MnNbVGa in P4/mmm, no. 123 / ML-r²SCAN / lowest plasmon frequency 18.5 eV
Sc2Ti2O7 in C2/m, Rh on Ti's site / ML-r2SCAN, against HSE06's band edges / deepest defect level measured from the nearest band edge 2.55 eV
Pb(001) on ThO2(111) (fluorite structure) / ML-r2SCAN+rVV10 / interfacial spacing d 2.88 Å
rutile-type IrO₂(100) on a PbFCl-type LaSF(001) substrate, fit 2 / ML-r2SCAN+rVV10 / interface dipole Δ 0.90 eV